Machine-learning estimates, not calculations

When a Si–K defect pair (Si(O)–K(i)) in monoclinic HfO2 is calculated with surrogate HSE, the binding energy (positive if they attract) (Si_O(-2) + K_i(+1) → Si_O–K_i(-1)) is 0.88 eV.

When a Se–Cu defect pair (Se(Si)–Cu(i)) in c-Si is calculated with surrogate HSE, the binding energy (positive if they attract) (between neutral defects) is 0.78 eV.

When a Ba–vacancy defect pair (Ba(Ga)–V(Ga)) in zinc-blende GaP is calculated with surrogate HSE, the binding energy (positive if they attract) (between neutral defects) is 1.96 eV.

We ran ML-estimated HSE on a P–Sr defect pair (P(Si)–Sr(Si)) in 4H-SiC and found that its binding energy (positive if they attract) (P_Si(+1) + Sr_Si(-2) → P_Si–Sr_Si(-1)) is 1.07 eV.